Estimates from a network trained on simulations for known or invented materials.

1. Al2RhW (014) (Pmmn, No. 59): ML-r²SCAN specific surface energy 2.21 J/m^2
2. single-layer lead iodide/1T-TaSe2 interface: ML-r2SCAN+rVV10 W_ad (unrelaxed) 0.21 J/m^2
3. monolayer PtSe2 on Zn(10-10): ML-r2SCAN+rVV10 with HSE06 band edges (remark: this method failed a lab check) n-type SBH 0.74 eV
4. MoRb2S4 (001) (C2/m, No. 12): ML-r²SCAN ionization potential (IP) 5.37 eV
5. Cs5InTe4 (I222): ML-r2SCAN+rVV10 estimated electronic band gap 2.11 eV
6. Nd3MgAl2 (P-3m1): ML-r²SCAN E_f -0.35 eV atom⁻¹
7. K2ZnHf5N8 (P2/m): ML-r²SCAN bulk modulus K 153 GPa
8. K4Tl2S5 (I41/amd): ML-GW (G0W0 from r2SCAN) estimated electronic band gap 2.89 eV
9. rubidium auride oxide (110) with a silver indium sulfide (101) overlayer, lattice match 4: ML-r2SCAN+rVV10 (remark: this method failed a lab check) work of separation (WoS) 0.68 J/m^2
10. nickel monoaluminide (110)/rutile-structured silica (100) interface: ML-r2SCAN+rVV10 (remark: this method failed a lab check) interfacial cleavage energy 0.26 J/m^2
11. single-layer zirconium trisulfide/Ti3C2Cl2 interface: ML-r2SCAN+rVV10 with HSE06 band edges (remark: this method failed a lab check) n-type SBH 0.18 eV
12. Ge4O24PS7 (P2/m, No. 10): ML-r²SCAN (remark: without LO-TO splitting) top zone-centre optical mode 1329 cm⁻¹
13. ordered In0.2Al0.8Sb (Imm2, No. 44), aluminum-site copper (Cu(Al)): ML-r2SCAN+rVV10 with HSE06 band edges (remark: further charges may be stable) (0/-) acceptor level above the valence band 0.16 eV
14. amorphous Sn55S30Ge15 oxide: ML-r2SCAN+rVV10 (remark: a learned potential made the glass) elastic modulus (E) 73 GPa
15. N2Nb2Zr (R-3m, No. 166): ML-r²SCAN ħω_p 5.22 eV
16. La33Zr3.9Hf1.9O61.2 glass: ML-r2SCAN+rVV10 (remark: a learned potential made the glass) mass density ρ_m 6.32 g/cm^3